Machine-learning estimates, not calculations

ML-estimated r2SCAN+rVV10 run on orthorhombic CaAg(001)/monoclinic MoO2(010) finished: work of separation = 1.95 J/m2
ML-estimated r2SCAN+rVV10 run on Pm-3m TbZn(100) on Pm-3m Ni3Si(110) finished: work of separation = 4.15 J/m2
ML-estimated r2SCAN+rVV10 run on Pm-3n Nb3Au(111) on Fm-3m BaF2(111) (remark: this method failed a lab check: work of separation) finished: work of separation = 1.44 J/m2
ML-estimated r2SCAN+rVV10 run on fcc Co(110)/bcc W(110) finished: work of separation = 5.21 J/m2
ML-estimated r2SCAN+rVV10 run on tetragonal MoSi2(001)/orthorhombic BaAg2(011) finished: work of separation = 1.75 J/m2
ML-estimated r2SCAN+rVV10 run on orthorhombic SrRuO3(100)/L21 Co2FeAl(110) finished: work of separation = 2.52 J/m2
ML-estimated r2SCAN+rVV10 run on I4/mcm TiSb2(110) on Fd-3m SrPd2(111) finished: work of separation = 2.37 J/m2
ML-estimated r2SCAN+rVV10 run on P4/nmm BaHCl(001) on Fm-3m MgO(100) finished: work of separation = 0.32 J/m2
ML-estimated r2SCAN+rVV10 run on fcc Cu(100)/orthorhombic FeB(110) finished: work of separation = 3 J/m2
ML-estimated r2SCAN+rVV10 run on hexagonal Hf5Si3(10-11)/orthorhombic RbO(011) (remark: this method failed a lab check: work of separation) finished: work of separation = 0.91 J/m2
ML-estimated r2SCAN+rVV10 run on matlockite-structured LaOCl(001) covered by CuPd(110) (remark: this method failed a lab check: a work of adhesion's change between two substrates) finished: work of separation = 0.65 J/m2
ML-estimated r2SCAN+rVV10 run on tetragonal ZrS(001)/cubic TmAu(110) finished: work of separation = 1.45 J/m2
ML-estimated r2SCAN+rVV10 run on cubic Sr3SnO(100)/D03 LaMg3(100) finished: work of separation = 1.5 J/m2
ML-estimated r2SCAN+rVV10 run on body-centered tetragonal In(101)/orthorhombic CaTi2O4(001) finished: work of separation = 1.23 J/m2
ML-estimated r2SCAN+rVV10 run on hexagonal InGaO3(0001)/rhombohedral NaYS2(10-14) finished: work of separation = 0.68 J/m2
ML-estimated r2SCAN+rVV10 run on rock-salt LaBi(100)/cubic Sr3SnO(100) finished: work of separation = 0.99 J/m2
ML-estimated r2SCAN+rVV10 run on orthorhombic BiVO4(010)/cubic RbI(100) finished: work of separation = 0.47 J/m2
ML-estimated r2SCAN+rVV10 run on bcc Nb(111)/cubic SrF2(111) (remark: this method failed a lab check: work of separation) finished: work of separation = 0.87 J/m2
ML-estimated r2SCAN+rVV10 run on L12 CuAu3(110)/hexagonal Ti(10-11) finished: work of separation = 4.19 J/m2
ML-estimated r2SCAN+rVV10 run on tetragonal BaMoO4(112)/c-BN(110) finished: work of separation = 1.06 J/m2
ML-estimated r2SCAN+rVV10 run on tetragonal FeNi(100)/monoclinic Ni3Sn4(20-1) finished: work of separation = 3.09 J/m2
ML-estimated r2SCAN+rVV10 run on monoclinic TaSe3(001)/cubic Lu2Ti2O7(110) (remark: this method failed a lab check: work of separation) finished: work of separation = 0.4 J/m2
ML-estimated r2SCAN+rVV10 run on cubic GaAs(111)A/rhombohedral MgAl2Se4(0001) finished: work of separation = 0.33 J/m2
ML-estimated r2SCAN+rVV10 run on L12 HfIr3(111)/trigonal HfSe2(0001) (remark: this method failed a lab check: work of separation) finished: work of separation = 1.38 J/m2